Approximate values: calculated results with some random noise added.

Q: What is the approximate DFT-r2SCAN energy relative to the main interface site (in place of Al, in the second atomic layer of AlN) for Mn incorporated on Al or Ga sites at the AlN/GaN(0001) heterojunction interface (2.85×10¹⁴ per cm²) (remark: a nearly equal site gives another shift)? A: -0.08 eV.
We report the approximate DFT-r2SCAN segregation energy (from the interior of Si) for N in place of Ge or Si at the interface of Ge on Si(001) (1.69×10¹⁴ per cm²) (remark: another sort of site lies lower) as about -0.1 eV.
Going by approximate DFT-r2SCAN, the solute-vacancy binding energy (positive if they attract) for vacancy-assisted diffusion of substitutional aluminum on titanium sites in hcp titanium should be about 0.01 eV.
Approximate DFT-HSE06 puts the metastable transition level above valence band (+1/0) for a potassium interstitial defect in alpha-quartz silica (P3_221) at 7.0 eV.
Method: approximate DFT-r2SCAN; property: migration barrier (within the (0 0 1) plane); structure: silver interstitial migration in hexagonal lanthanum oxide (charge state +1); value: about 1.0 eV.
With exchange and correlation described by approximate DFT-r2SCAN, the transition level above valence band (-3/-4) for a pair made of a titanium dopant on a hafnium site and a gallium dopant on a hafnium site in ordered Hf0.5Zr0.5O2 (Pc, an ordered alloy) (remark: some electrons of Ga_Hf–Ti_Hf(-4) may be the host's own; the host may rearrange around Ga_Hf–Ti_Hf(-4)) is about 4.72 eV.
The entry for Cd0.9375Mg0.0625S/In0.4375Ga0.5625As on a (110) InP substrate records the approximate HSE06 with spin–orbit coupling hole barrier from the first layer into the second as about -1.53 eV.
We consider Cu as an interstitial at the interface of GaP on Si(001) (1.69×10¹⁴ per cm²), for which the approximate DFT-r2SCAN segregation energy (from the interior of GaP) is about -0.72 eV.
For a crystalline Mo3Os gate on HfO2 (remark: a learned potential made the glass), we find the approximate DFT-r2SCAN unrelaxed work of separation to be 2.74 J/m².
Approximate DFT-HSE06 predicts the segregation energy (from the interior of Si0.5Ge0.5) for a substitutional Tl impurity (Ge or Si site) at the Si0.5Ge0.5-on-Si(001) interface (1.69×10¹⁴ per cm²) (remark: the alloy is an ordered stand-in) to be 0.1 eV.
The table lists the approximate r2SCAN (VASP, unrelaxed) shift of the electron barrier for S substituting for Si in plane 1 (site 1, 4 Si neighbors) at the a-Ti0.33Si0.67/Si interface, sample 2 as about -0.38 eV.
Within the approximate DFT-HSE06 approximation, the transition level above valence band (-1/-2) for a pair made of a fluorine interstitial and a missing calcium atom in α-calcium fluoride takes the value 2.6 eV.
The approximate DFT-HSE06 functional places the transition level above valence band (0/-2) for Ba on Hf's site next to Sr on Hf's site in monoclinic HfO2 (P21/c) (remark: the host may rearrange around Ba_Hf–Sr_Hf(0)) at about 1.7 eV.
Density functional theory with approximate DFT-HSE06 puts the segregation energy (from the interior of Si0.75Ge0.25) for a substitutional In impurity (Ge or Si site) at the Si0.75Ge0.25-on-Si(001) interface (1.69×10¹⁴ per cm²) (remark: the alloy is an ordered stand-in) at about 0.1 eV.
Entry for Mo2GaC (10-10) (P6_3/mmc) on a Sn (100) (I4_1/amd) substrate: approximate r2SCAN+rVV10 work of separation = about 1.2 J/m².
Our approximate DFT-r2SCAN estimate of the free energy of segregation to grain boundaries for Mg in Al at 850 K is about -0.24 eV.
The approximate HSE06 with spin–orbit coupling data give the electron barrier from the first layer into the second for In0.4375Ga0.5625As0.75P0.25/InAs0.5625P0.4375 on InP(001) as -0.35 eV.
